Properties predicted by machine learning for materials that may not exist (not calculations).

Crystal	Space group	Functional	N(E_F) [per eV per atom]
U3CSb	P4/mbm	ML-r2SCAN meta-GGA	0.87
HoAl4Cu2Ge	P21/m	ML-r2SCAN meta-GGA	0.209
Sc4SiCSb	Cmcm	ML-r2SCAN meta-GGA	0.674
CNbSnY	P-6m2	ML-r2SCAN meta-GGA	0.456
WPd6Cu	P4/mmm	ML-r2SCAN meta-GGA	0.414
InSb2	Imma	ML-r2SCAN meta-GGA	0.394
Cu2La2Pt	Immm	ML-r2SCAN meta-GGA	0.699
ordered Hf0.25Zr0.75Mo2	R3m	ML-r2SCAN meta-GGA	0.505
N2Nb5	I4/m	ML-r2SCAN meta-GGA	0.487
GaInSr	C2/m	ML-r2SCAN meta-GGA	0.240
La3Ni2Ga2	Pbcm	ML-r2SCAN meta-GGA	0.667
GePd5Sc2	Pbam	ML-r2SCAN meta-GGA	0.643